Surrogate-model predictions for materials that may not exist.

[ML-HSE] ordered In1.5Al0.5O3(100) [Cmc21, #36], from the bulk band edges: valence band maximum below the vacuum level = 7.45 eV
[ML-r²SCAN] VNi2 on ZnSe(110): areal energy density of the interface = 1.34 J/m²
[ML-HSE06 + spin-orbit coupling] In0.375Al0.625P/Al0.375Ga0.625As0.6875Sb0.3125 on GaAs(001) (remark: this method failed a lab check): band offset CBM(Al0.375Ga0.625As0.6875Sb0.3125) − CBM(In0.375Al0.625P) = 0.33 eV
[ML-r²SCAN] GeNTi2 [Cmcm, #63]: electron-phonon resistivity at 300 K = 29.3 μΩ·cm
[ML-r²SCAN+rVV10 with HSE06 band edges] ZnRh2O4(110) on top of Ge(110): band offset VBM(ZnRh2O4) − VBM(Ge) = -1.46 eV
[ML-r²SCAN+rVV10] AsMg3P2Y [R-3m, #166]: estimated energy gap = 0.95 eV
[ML-r²SCAN] O6ScY3 [R-3, #148]: hole effective mass mp* = 4.6 m_0
[ML-r²SCAN+D3] amorphous As17Sb6Se30S47 (remark: a learned potential made the glass): ΔE_form = 0.01 eV per atom
[ML-HSE06 + spin-orbit coupling] In0.6875Al0.3125P0.625Sb0.375/In0.875Al0.125As (substrate: In0.875Al0.125As(001)) (remark: this method failed a lab check): band offset CBM(In0.875Al0.125As) − CBM(In0.6875Al0.3125P0.625Sb0.375) = -0.67 eV
[an ML model of the study of a defect (r²SCAN, against HSE06's band edges)] GaAl3O6 [Pc], interstitial H (remark: further charges may be stable): defect formation energy E_f (EF at midgap, most favorable chemical potentials) = 1.39 eV
[an ML model of a dielectric-dependent hybrid + spin-orbit coupling] β-Al0.5In0.25Ga1.25O3/β-Al1.25In0.25Ga0.5O3 (substrate: β-Ga2O3(−201)) (remark: this method failed a lab check): band offset VBM(β-Al0.5In0.25Ga1.25O3) − VBM(β-Al1.25In0.25Ga0.5O3) = 0.28 eV
[ML-r²SCAN+rVV10] AuTe2Y [P2/m, #10]: isotopically pure average lattice thermal conductivity at room temperature (r2SCAN, BTE) = 0.86 W/mK
[ML-r²SCAN] GaNNb2 [P63/mmc, #194], Ga–Nb exchange defect, charge: 0: formation energy of a close antisite pair = 3.63 eV
[ML-r²SCAN] GeIn4Mn4Si2V2 [C2/m, #12]: estimated energy gap = 0.00 eV
[ML-r²SCAN with HSE06's shift] amorphous 74.1ZrO2·20.1HfO2·5.8Al2O3 (remark: a learned potential made the glass; this method failed a lab check): estimated Tauc band gap = 5.17 eV
[ML-r²SCAN] SrCo2Sn2Au [P3m1]: electron-phonon resistivity at 300 K = 42.9 μΩ·cm
[an ML model of a dielectric-dependent hybrid + spin-orbit coupling] β-Al0.5Ga1.5O3/β-Al0.5In0.5GaO3 on β-Al0.75In0.5Ga0.75O3(001) (remark: this method failed a lab check): band offset VBM(β-Al0.5Ga1.5O3) − VBM(β-Al0.5In0.5GaO3) = -0.10 eV
[ML-r²SCAN] TiAl3-type Ga3Ta: electron-phonon resistivity at 300 K = 27.7 μΩ·cm
[ML-r²SCAN] crystalline Ta3Lu on amorphous HfO2 (remark: a learned potential made the glass): ideal work of separation with unrelaxed surfaces = 3.79 J/m²
[ML-r²SCAN] NbRu2Sb2V(100) [Pm, #6]: specific surface energy = 1.96 J/m²
[an ML model of a learned potential] amorphous 52.8La2O3·35.8Al2O3·11.3SiO2: density = 4.96 g/cm³
[ML-r²SCAN] O8RbSe2Y [I-4, #82] (remark: without LO-TO splitting): ω_max(Γ) = 871 1/cm
[ML-r²SCAN] CaO5Sc2Sr [P21/c, #14], temperature: 300: isotopically pure average lattice thermal conductivity at room temperature (r2SCAN, BTE) = 3.4 W/mK
[ML-r²SCAN] C6H14O5 [P21, #4]: K0 = 15.6 GPa